Approximate values: calculated results with some random noise added.

For Cl on O's site next to a vacancy of Zr in monoclinic ZrO2 (P21/c) (remark: Cl_O–v_Zr(0) can rearrange into a lower defect; the host may rearrange around Cl_O–v_Zr(0); Cl_O–v_Zr can rearrange into a lower defect), we find the approximate HSE06 metastable (0/−) level's depth below the conduction band minimum to be 3.56 eV.
The approximate HSE06 functional places the metastable (3−/4−) level's depth below the conduction band minimum for the complex formed by a F atom occupying an O lattice site and a Si atom occupying a La lattice site in hexagonal lanthanum oxide (P-3m1) at about 0.6 eV.
Based on approximate HSE06, the metastable (0/−) level's depth below the conduction band minimum for the complex formed by a F atom occupying an O lattice site and a F atom occupying an O lattice site in alpha-beryllium oxide is estimated at about 0.89 eV.
Based on approximate HSE06, the metastable (4+/3+) level's depth below the conduction band minimum for a C atom occupying an O lattice site in β-gallium oxide (C2/m) is estimated at about 1.6 eV.
Using approximate HSE06, we find that the metastable (5+/4+) level's depth below the conduction band minimum for the complex formed by a C atom occupying an O lattice site and a N atom occupying an O lattice site in hafnium oxide (HfO<sub>2</sub>) (Pca2<sub>1</sub>) (remark: C_O–N_O(+5) may not be converged) is 2.55 eV.
When C on O's site next to interstitial Cu in monoclinic HfO2 (P21/c) (remark: the host may rearrange around C_O–Cu_i(-3); a level of C_O–Cu_i may be missing) is treated with approximate HSE06, the metastable (2−/3−) level's depth below the conduction band minimum is 0.99 eV.
We report the approximate HSE06 metastable (−/2−) level's depth below the conduction band minimum for the complex formed by a N atom occupying a Te lattice site and a P atom occupying a Te lattice site in zinc telluride (ZnTe) (remark: a lower state of N_Te–P_Te(-1) may be missing) as 2.31 eV.
With approximate HSE06, the metastable (+/0) level's depth below the conduction band minimum for the complex formed by an Al atom occupying a Zn lattice site and an O self-interstitial in IGZO (InGaZnO<sub>4</sub>) (P2/m, compositionally ordered alloy) is about 1.47 eV.
System: Sr on Hf's site next to Ti on Hf's site in HfO2 (Pca21); functional: approximate HSE06; metastable (−/2−) level's depth below the conduction band minimum: about 5.10 eV.
With exchange and correlation described by approximate HSE06, the metastable (3−/4−) level's depth below the conduction band minimum for the complex formed by an Al atom occupying a Hf lattice site and a Ga atom occupying a Hf lattice site in ordered Hf<sub>0.5</sub>Zr<sub>0.5</sub>O<sub>2</sub> (Pc, compositionally ordered alloy) (remark: some electrons of Al_Hf–Ga_Hf(-4) may be the host's own; Al_Hf–Ga_Hf(-4) may not be converged) is 0.77 eV.
The short answer is that the approximate HSE06 metastable (0/−) level's depth below the conduction band minimum for the complex formed by a Zr atom occupying a Si lattice site and the K interstitial in α-quartz silica (P3<sub>2</sub>21) (remark: the host may rearrange around Zr_Si–K_i(-1); Zr_Si–K_i(-1) may not be converged) is about 1.5 eV.
Here the metastable (2−/3−) level's depth below the conduction band minimum for the complex formed by a Ti-site vacancy and the H interstitial in rutile titanium dioxide (P4<sub>2</sub>/mnm) (remark: sensitive to the host's soft mode) is given by approximate HSE06 as about 3.11 eV.
Note on the complex formed by a F atom occupying an O lattice site and a Sn atom occupying a Hf lattice site in m-hafnium oxide: metastable (0/−) level's depth below the conduction band minimum with approximate HSE06 is about 1.62 eV.
If you need the metastable (4+/3+) level's depth below the conduction band minimum for the complex formed by a Cl atom occupying an O lattice site and a N atom occupying an O lattice site in monoclinic zirconia (P2<sub>1</sub>/c), approximate HSE06 gives 3.89 eV.
